Predictions of a model fitted to DFT for materials that may not exist

TaSrGaOx glass (Ta:Sr:Ga = 50:29:21) was studied in ML-r²SCAN+rVV10 (remark: a learned potential made the glass), where its ⟨CN_cation⟩ equals 5.9.

ZnHfOx glass (Zn:Hf = 64:36) was studied in ML-r²SCAN+rVV10 (remark: a learned potential made the glass), where its ⟨CN_cation⟩ equals 4.9.

SiAlHfOx glass (Si:Al:Hf = 79:13:8) was studied in ML-r²SCAN+rVV10 (remark: a learned potential made the glass), where its ⟨CN_cation⟩ equals 4.1.

titanium germanium oxide glass (Ti0.87Ge0.13O2) was studied in ML-r²SCAN+rVV10 (remark: a learned potential made the glass), where its ⟨CN_cation⟩ equals 5.4.

Within ML-r²SCAN+rVV10, Ca-Si-Hf-O-N glass (cation ratio Ca:Si:Hf = 64:34:2, N/(N+O) = 0.3) (remark: a learned potential made the glass) is found to have a ⟨CN_cation⟩ of 5.2.

Within ML-r²SCAN+rVV10, amorphous Zn90Se10 oxide (remark: a learned potential made the glass) is found to have a ⟨CN_cation⟩ of 4.2.

Within ML-r²SCAN+rVV10, amorphous Zr66Hf21Y13 oxide (remark: a learned potential made the glass) is found to have a ⟨CN_cation⟩ of 6.5.

Within ML-r²SCAN+rVV10, TiBaTaOx glass (Ti:Ba:Ta = 55:31:14) (remark: a learned potential made the glass) is found to have a ⟨CN_cation⟩ of 6.3.

Within ML-r²SCAN+rVV10, GaInZnAlOx glass (Ga:In:Zn:Al = 82:11:4:3) (remark: a learned potential made the glass) is found to have a ⟨CN_cation⟩ of 4.7.

SiLiGeOx glass (Si:Li:Ge = 49:38:13) was studied in ML-r²SCAN+rVV10 (remark: a learned potential made the glass), where its ⟨CN_cation⟩ equals 4.0.

Within ML-r²SCAN+rVV10, amorphous Ge50Sn50 oxide (remark: a learned potential made the glass) is found to have a ⟨CN_cation⟩ of 5.1.

ZnGaSnOx glass (Zn:Ga:Sn = 50:34:16) was studied in ML-r²SCAN+rVV10 (remark: a learned potential made the glass), where its ⟨CN_cation⟩ equals 4.6.

AlNbOx glass (Al:Nb = 51:49) was studied in ML-r²SCAN+rVV10 (remark: a learned potential made the glass), where its ⟨CN_cation⟩ equals 5.1.

Within ML-r²SCAN+rVV10, In-Zn-Sn-O glass (cation ratio In:Zn:Sn = 43:40:17) (remark: a learned potential made the glass) is found to have a ⟨CN_cation⟩ of 5.1.

Within ML-r²SCAN+rVV10, TaZrAlBaOx glass (Ta:Zr:Al:Ba = 62:17:16:5) (remark: a learned potential made the glass) is found to have a ⟨CN_cation⟩ of 5.8.

amorphous Hf56Co25B19 oxynitride with 72% N was studied in ML-r²SCAN+rVV10 (remark: a learned potential made the glass), where its ⟨CN_cation⟩ equals 5.0.